Surrogate-model predictions for known or invented materials:

TeSO4 (#46); ML-DFT (r2SCAN); predicted least direct gap: 3.6 eV
Cs3InSb2 (cesium indium antimonide) (#72); ML-r²SCAN+rVV10; predicted least direct gap: 1.1 eV
Tl3Eu2PaTe6 (thallium europium protactinium telluride) (#12); ML-hybrid DFT (HSE06); predicted least direct gap: 1.4 eV
AcGd2H9 (actinium gadolinium hydride) (#206); ML-hybrid DFT (HSE06); predicted least direct gap: 1.9 eV
C38H30CuN4O4 (#2); ML-vdW-DF-cx; predicted least direct gap: 1.4 eV
Ga2SrBr8 (gallium strontium bromide) (#12); ML-hybrid DFT (HSE06); predicted least direct gap: 4.3 eV
Zr5O8 (P3121); ML-r²SCAN+U; predicted least direct gap: 0.9 eV
Bi2Th2BaK4Se10 (#8); ML-r²SCAN+rVV10; predicted least direct gap: 2.3 eV
K2CoBr4 (potassium cobalt bromide) (#62); ML-r²SCAN+U+rVV10; predicted least direct gap: 3.4 eV
Ga5Nd3O12 garnet; ML-hybrid DFT (HSE06) (remark: 4f levels left out); predicted least direct gap: 5.1 eV
Zn4Ga2Ge4As3P3 (P21); ML-r²SCAN+rVV10; predicted least direct gap: 0.8 eV
MnCrTiO7 (manganese chromium titanium oxide) (#147); ML-r²SCAN+U+rVV10; predicted least direct gap: 2.3 eV
C13H9ClF5N (#7); ML-hybrid DFT (HSE06); predicted least direct gap: 4.8 eV
C26H36Ca2N2Se6 (#2); ML-hybrid DFT (HSE06); predicted least direct gap: 2.8 eV
CoAg2GeTe3S (#4); ML-r²SCAN+rVV10; predicted least direct gap: 0.5 eV
InScSn2Te5 (indium scandium tin telluride) (#36); ML-r²SCAN+rVV10; predicted least direct gap: 0.9 eV
TaKOCl4 (#5); ML-hybrid DFT (HSE06); predicted least direct gap: 4.3 eV
C12H20BaN2 (#2); ML-r²SCAN+rVV10; predicted least direct gap: 1.9 eV
BeGeN2 (#166); ML-DFT (PBEsol); predicted least direct gap: 2.9 eV
InTaCaO2F10 (#31); ML-r²SCAN+rVV10; predicted least direct gap: 3.4 eV
Cs2RaV2O7 (cesium radium vanadium oxide) (#12); ML-DFT (r2SCAN); predicted least direct gap: 4.0 eV
InRhS3 (indium rhodium sulfide) (#62); ML-hybrid DFT (HSE06); predicted least direct gap: 2.2 eV
Sr2MnSnO6 (strontium manganese tin oxide) (#14); ML-DFT (r2SCAN); predicted least direct gap: 1.5 eV
Li3NbS4 (lithium niobium sulfide) (#217); ML-hybrid DFT (HSE06); predicted least direct gap: 2.3 eV
ordered CuNdTe0.5S1.5 (#5); ML-DFT (r2SCAN) (remark: 4f levels left out); predicted least direct gap: 1.0 eV
Ca3AlP3 (calcium aluminum phosphide) (#14); ML-hybrid DFT (HSE06); predicted least direct gap: 2.2 eV
RbSc3In3NO2F20 (#1); ML-DFT (r2SCAN); predicted least direct gap: 3.6 eV
GaCdAlSiP4 (#121); ML-r²SCAN+rVV10; predicted least direct gap: 1.7 eV
HgScO2 (mercury scandium oxide) (#122); ML-hybrid DFT (HSE06); predicted least direct gap: 2.0 eV
LiFe2SbW2S10 (#62); ML-r²SCAN+rVV10; predicted least direct gap: 0.8 eV
HfI2 (hafnium iodide) (#87); ML-hybrid DFT (HSE06); predicted least direct gap: 1.1 eV
Tl2SnO3 (thallium tin oxide) (#194); ML-HSEsol; predicted least direct gap: 2.2 eV